Within ML-r2SCAN, MnRb2F8 in Pnma is found to have a hole effective mass mh* of 11.8 m₀. Sn2FeSe2F2 in P-4m2 was studied in ML-r2SCAN, where its hole effective mass mh* equals 4.9 m₀. Within ML-r2SCAN+rVV10, K2Na3TlI6 in C2/m is found to have a hole effective mass mh* of 1.84 m₀. Within ML-r2SCAN, Li2FeClO6 in P21/c is found to have a hole effective mass mh* of 4.5 m₀. K2Sb in Pnma was studied in ML-r2SCAN+rVV10, where its hole effective mass mh* equals 1.94 m₀. NaBiTi2O6 in I4mm was studied in ML-r2SCAN, where its hole effective mass mh* equals 1.59 m₀. ULiKF8 in I-4 was studied in ML-r2SCAN, where its hole effective mass mh* equals 23.0 m₀. Within ML-r2SCAN, U2ScK3O9 in P-3m1 is found to have a hole effective mass mh* of 2.01 m₀. Within ML-r2SCAN+rVV10, C4H16Cl2CuN4O8 in P-1 is found to have a hole effective mass mh* of 20.6 m₀. Ba6Ca13F43 in P2/m was studied in ML-r2SCAN, where its hole effective mass mh* equals 9.9 m₀. Within ML-r2SCAN, YAgS2 in P3m1 is found to have a hole effective mass mh* of 0.99 m₀. Within ML-r2SCAN, TiPtRa2O6 in I41md is found to have a hole effective mass mh* of 2.97 m₀. Mg2(OH)3Cl in C2/m was studied in ML-r2SCAN, where its hole effective mass mh* equals 4.3 m₀. Ti2O3F2 in P-1 was studied in ML-r2SCAN, where its hole effective mass mh* equals 2.66 m₀. Tl3CsTe2 in Immm was studied in ML-r2SCAN+rVV10, where its hole effective mass mh* equals 0.45 m₀. Within ML-r2SCAN+rVV10, C12H8Cl2GaN4 in Pmna is found to have a hole effective mass mh* of 4.6 m₀. Within ML-r2SCAN+rVV10, SbH35C32N4 in P-1 is found to have a hole effective mass mh* of 9.2 m₀. Within ML-r2SCAN+U+rVV10, CdTc2F12 in P-1 is found to have a hole effective mass mh* of 20.9 m₀. Within ML-r2SCAN, CoScCaF8 in Pmc21 is found to have a hole effective mass mh* of 26.4 m₀. Within ML-r2SCAN+U, rhombohedral Co3B7O13Cl boracite is found to have a hole effective mass mh* of 13.7 m₀. Cr2Y2BaO7 in I4/mmm was studied in ML-r2SCAN+U, where its hole effective mass mh* equals 3.6 m₀. Within ML-r2SCAN+rVV10, C6H12BS4N2Br in P1 is found to have a hole effective mass mh* of 7.7 m₀. Within ML-r2SCAN, averaged at 300 K, over all directions, BaYO4B in Amm2 is found to have an average hole effective mass of 2.37 m₀. Within ML-r2SCAN, PaK2SbO6 in Fm-3m is found to have a hole effective mass mh* of 1.75 m₀. Within ML-r2SCAN+rVV10, Ti2NBr3 in C2/m is found to have a hole effective mass mh* of 4.3 m₀. KCaB3H12 in Cmce was studied in ML-r2SCAN, where its hole effective mass mh* equals 3.4 m₀. ScKGe3O8 in Cm was studied in ML-r2SCAN, where its hole effective mass mh* equals 5.4 m₀. Li11TiBi5 in Cm was studied in ML-r2SCAN, where its hole effective mass mh* equals 0.47 m₀. BeAt2S4O16 in P42/m was studied in ML-r2SCAN+rVV10, where its hole effective mass mh* equals 7.2 m₀. Within ML-r2SCAN+rVV10, Cd2HgMgSe4 in I-42m is found to have a hole effective mass mh* of 0.83 m₀. HgIn2PaBr6 in C2 was studied in ML-r2SCAN+rVV10, where its hole effective mass mh* equals 12.1 m₀. RaZnC2O6 in R-3 was studied in ML-r2SCAN, where its hole effective mass mh* equals 2.92 m₀.